Provenance: each value below was estimated by a machine-learned model emulating the named method, and none was calculated or measured. Some random noise has been added.

In this work, the pair binding energy (neutral charge states, negative if unbound) for substitutional H on the O site adjacent to Te on the O sublattice in quartz-type GeO2 at the ML-HSE06 level is 1.0 eV.
The ML-r2SCAN value of the interfacial work of separation (both surfaces relaxed, impurity retained by the one that binds it more strongly) for the Ag(111)-on-B-type pentoxide-type Nb2O5(111) interface carrying 6.9 O atoms per square nanometre (remark: not checked against measurements) is 1.0 J/m2.
Using ML-r2SCAN, we find that the separation energy per unit area (after relaxation, impurity kept on the side that minimizes the energy) for Cr(110)/Ta2C(0001) (anti-CdI2 structure) with F at 2/3 monolayer coverage between film and substrate (remark: not checked against measurements) is 0.87 J/m².
The short answer is that the ML-HSE06 neutral-pair binding energy (positive when the pair is more stable than its separate neutral parts) for As at a site normally held by O immediately neighbouring a single Mn interstitial in Hf0.5Zr0.5O2 in hafnia's polar orthorhombic form, with Hf and Zr in alternate (001) planes is 3.3 eV.
Applied to a pair of adjacent defects in SiGe, ordered as zinc blende (the real alloy is random) comprising Br at a site normally held by Si and one Bi atom in place of a host Si atom, ML-HSE06 gives the neutral-pair binding energy as 1.20 eV.
The predicted energy of segregation (dopant at the optimal interface site minus dopant in the semiconductor) for one Ru atom in an interstitial position located at the SiGe(001)/IrSi boundary (remark: an idealized interface), using ML-r2SCAN, is -1.7 eV.
For Mn at an interstitial site in the interfacial region of Ni3Si/SiGe(001) (remark: an idealized interface), we find the ML-r2SCAN segregation energy per atom (most stable interface position minus a position inside the semiconductor) to be -2.64 eV.
Density functional theory with ML-r2SCAN puts the dopant segregation energy for a single Ti interstitial where amorphous HfO2 meets Ge(001) (remark: an idealized interface; a learned potential made the glass) at -4.5 eV.
The ML-r2SCAN data give the interfacial dopant segregation energy for a single Ti interstitial placed at the Ni5Ga3-on-Si(001) interface (remark: an idealized interface) as -1.39 eV.
The entry for a complex of one Cr atom in an interstitial position and a vacancy on the W sublattice at nearest-neighbour separation in bulk 2H-WS2 (remark: all defects neutral) records the ML-HSE06 defect-defect binding energy as about 5.8 eV.
We report the ML-HSE06 trap binding energy (last interstitial only, all species neutral, positive if trapped) for the Cu_i defect trapped by a vacancy whose nearest neighbours include three Be in germanium as 2.35 eV.
Within the ML-r2SCAN approximation, the segregation energy for a single Mg atom replacing Si at an interface site in the EuSi2/Si(001) stack (remark: an idealized interface) takes the value about -3.51 eV.
Checked the ML-HSE06 pair stabilization energy (energy saved by combining two neutral defects into a neutral complex) for P at a site normally held by F paired with O substituting for F at nearest-neighbour distance in fluorite CaF2 and got 2.60 eV.
As for an interface between amorphous La0.8Si0.2O1.6 and Si(001) containing Na at an interstitial site (remark: an idealized interface; a learned potential made the glass), the best-site segregation energy (interface minus semiconductor interior) with ML-r2SCAN comes out at -1.33 eV.
For the pair binding energy for one Ag atom in an interstitial position directly beside substitutional B on the Si site in SiGe, ordered as zinc blende (the real alloy is random) (remark: all defects neutral), the ML-HSE06 value is about 0.97 eV.
Within ML-HSE06, the defect-defect binding energy for an interstitial Cu atom as a nearest neighbour of Mn at a site normally held by Ge in SiGe (remark: all defects neutral) comes to 1.93 eV.
For an interface between NiSi (MnP type) and Ge(001) containing an extra Zn atom between lattice sites (remark: an idealized interface), the bulk-to-interface segregation energy at the ML-r2SCAN level of theory is -1.5 eV.
